Output of a DFT surrogate for possibly hypothetical materials (not simulated directly):

| Compound | Symmetry | System | Functional | Remark | Result |
|---|---|---|---|---|---|
| CuTlO2 | R-3m | Tl-on-Cu antisite (Tl_Cu) | ML-HSE06 | further charges may be stable | ε(0/-1) − Ev 0.93 eV |
| amorphous Si62Y30B8 oxynitride with 20% N | - | - | ML-r2SCAN+rVV10 | a learned potential made the glass | tensile modulus 99 GPa |
| Na2Lu2Ge3 | Cmcm | - | ML-r²SCAN | - | electrical resistivity at 300 K 73 micro-ohm cm |
| BaO–SiO2–Al2O3 glass (75.9 mol% BaO, 21.5 mol% SiO2, 2.6 mol% Al2O3) | - | - | ML-r²SCAN | a learned potential made the glass | zero-frequency dielectric constant 15.1 |
| amorphous Al53As37Ti10 oxide | - | - | ML-HSE06 | a learned potential made the glass | estimated band gap including tail states 4.60 eV |
| Al2O3/largely disordered Pt3La interface, with 2 interfacial O atoms per nm² | - | - | ML-r²SCAN | a learned potential made the glass | ideal work of separation with unrelaxed surfaces 2.68 J m⁻² |
| MgAg4Cd3 | Im-3m | (100) surface | ML-PBEsol | - | work function Φ 4.07 eV |
| CdGa2O4 | Fd-3m | - | ML-r²SCAN | - | formation energy from the elements -1.87 eV/atom |